These calculated values have been blurred a little, so none is exact

approximate HSE06 gives a Ge–Mg defect pair (Ge_Al–Mg_Al) in wurtzite AlN a trap depth E_c − E_t (0/+) of 5.01 eV.